A fitted model's guesses for possibly hypothetical materials (not first-principles results)

Q: What does ML-HSE06 give for AuCr4GaS8 in F-43m, #216?
A: The predicted band gap Eg is 1.39 eV.

Q: What does ML-r²SCAN give for a (001)-oriented GaPd3 surface in Pmmn, #59?
A: The S adsorption energy (r2SCAN) is -1.27 eV.

Task: estimate the ML-r²SCAN result for the dilute limit of Sb doping in Ir in Fm-3m, #225.
Answer: enthalpy of dissolution of the solute from its elemental form 1.31 eV

Task: estimate the ML-r2SCAN+rVV10 result for Pm-3m NdCd(100) on Pm-3m ZrRu(110), fit 4 (remark: this method failed a lab check).
Answer: ideal work of separation (W_sep) 2.73 J/m2

Task: estimate the ML-r2SCAN+rVV10 with HSE06 band edges result for Rh(001)/SrHfO3(001).
Answer: Schottky barrier height for electrons 2.43 eV

Task: estimate the ML-HSE06 + spin-orbit coupling result for the junction between HgxCd1−xTe (x = 0.6875) and MgSe1−xTex (x = 0.75) (substrate: Zn0.375Cd0.625Se(001)) (remark: this method failed a lab check).
Answer: valence-band offset (Hg0.6875Cd0.3125Te minus MgSe0.25Te0.75) 1.17 eV

Q: What does ML-HSE06 give for an oxygen vacancy in As10Mo3O24 in C2, #5 (remark: further charges may be stable)?
A: The acceptor ionization energy (0/-) is 2.93 eV.

Q: What does ML-DD-RSH-CAM give for a selenium vacancy in AgAl3P2Se2 in P-4m2, #115 (remark: further charges may be stable)?
A: The acceptor ionization energy (0/-) is 1.47 eV.

Task: estimate the ML-r2SCAN+rVV10 result for tetragonal Mo2B(001)/hexagonal Ba4Ta2O9(0001) (remark: this method failed a lab check).
Answer: ideal work of separation (W_sep) 0.43 J/m2

Q: What does ML-r2SCAN with HSE06 band edges give for Cd on Ag's site in Ag3CuS2 in I41/a (remark: further charges may be stable)?
A: The (+/0) defect level above the top of the valence band is 1.61 eV.

Q: What does ML-r2SCAN with HSE06 band edges give for the interface between VIr3 and Si(111), with Be segregation (remark: this method failed a lab check)?
A: The Schottky barrier height for electrons is 0.77 eV.

Task: estimate the ML-r2SCAN+rVV10 with HSE06 band edges result for tantalum incorporated on the magnesium sublattice in MgSe2Zn in P-4m2, #115 (remark: further charges may be stable).
Answer: acceptor ionization energy (0/-) 3.03 eV